Estimated by a model fitted to DFT

At the surrogate r2SCAN+rVV10 level, Tc(101̄1) [P6₃/mmc] on top of Ni₃Si(110) [Pm3̄m] shows a work of separation of 5.13 J/m².
According to surrogate r2SCAN+rVV10, YPt₂(110) [Fd3̄m] on top of CoSi₂(110) [Fm3̄m] has a work of separation of 3.49 J/m².
According to surrogate r2SCAN+rVV10, YSi₂(001) [I4₁/amd] on top of ZnSe(100) [F4̄3m] (remark: this method failed a lab check: work of separation) has a work of separation of 1.09 J/m².
According to surrogate r2SCAN+rVV10, Hf₅Te₄(110) [I4/m] on top of CuAu(101) [P4/mmm] has a work of separation of 1.57 J/m².
According to surrogate r2SCAN+rVV10, Mn₂Au(001) [I4/mmm] on top of NiSi(001) [Pnma] has a work of separation of 3.62 J/m².
At the surrogate r2SCAN+rVV10 level, Pm-3m VTc(111) on P-6m2 LiPd(10-10) shows a work of separation of 3.55 J/m².
According to surrogate r2SCAN+rVV10, Ta₂C(0001) [P3̄m1] on top of SrF₂(111) [Fm3̄m] (remark: this method failed a lab check: work of separation) has a work of separation of 0.64 J/m².
According to surrogate r2SCAN+rVV10, I-42d CdGeAs2(100) on Fdd2 Ba3P4(110) has a work of separation of 1.01 J/m².
According to surrogate r2SCAN+rVV10, Re(101̄1) [P6₃/mmc] on top of MoC(112̄0) [P6̄m2] has a work of separation of 6.08 J/m².
At the surrogate r2SCAN+rVV10 level, Zn(0001) on OsO2(101) (rutile structure) (remark: this method has passed no lab check, and failed one on pairs that react) shows a work of separation of 1.4 J/m².
According to surrogate r2SCAN+rVV10, the CuPd(110)/Al-terminated LiAlO₂(101) interface (remark: this method failed a lab check: a work of adhesion's change between two substrates) has a work of separation of 1.41 J/m².
According to surrogate r2SCAN+rVV10, NaCl(110) [Fm3̄m] on top of ZnSe(110) [F4̄3m] has a work of separation of 0.68 J/m².
At the surrogate r2SCAN+rVV10 level, ErMg(100) [Pm3̄m] on top of NbP(001) [I4₁md] shows a work of separation of 3.33 J/m².
According to surrogate r2SCAN+rVV10, Pm-3m MgAg(111) on R-3m PtTe(0001) has a work of separation of 1.16 J/m².
According to surrogate r2SCAN+rVV10, ScB₂(112̄0) [P6/mmm] on top of SnSe(100) [Pnma] (remark: this method failed a lab check: work of separation) has a work of separation of 1.56 J/m².
According to surrogate r2SCAN+rVV10, TaB(001) [Cmcm] on top of LiPd(101̄0) [P6̄m2] has a work of separation of 3.82 J/m².
According to surrogate r2SCAN+rVV10, Mo₂B(101) [I4/mcm] on top of HfSi₂(001) [Cmcm] has a work of separation of 4.13 J/m².
At the surrogate r2SCAN+rVV10 level, Al(100) [Fm3̄m] on top of CsBr(110) [Pm3̄m] (remark: this method failed a lab check: work of separation) shows a work of separation of 0.27 J/m².
At the surrogate r2SCAN+rVV10 level, Cu₃Sn(100) [Pmmn] on top of SrTl(111) [Pm3̄m] shows a work of separation of 1.68 J/m².
According to surrogate r2SCAN+rVV10, PtGe(001) [Pnma] on top of BAsO₄(100) [I4̄] (remark: this method failed a lab check: work of separation) has a work of separation of 0.51 J/m².
At the surrogate r2SCAN+rVV10 level, Tm(101̄0) [P6₃/mmc] on top of Ca₄Bi₂O(001) [I4/mmm] (remark: this method failed a lab check: work of separation) shows a work of separation of 1.04 J/m².
According to surrogate r2SCAN+rVV10, TmTl(110) [Pm3̄m] on top of LaRh₂(111) [Fd3̄m] has a work of separation of 2.38 J/m².
At the surrogate r2SCAN+rVV10 level, ThIr₅(101̄0) [P6/mmm] on top of Pr(0001) [P6₃/mmc] shows a work of separation of 4.1 J/m².
According to surrogate r2SCAN+rVV10, the V(110)/ZrN(110) interface (remark: this method has passed no lab check, and failed one on pairs that react) has a work of separation of 4.22 J/m².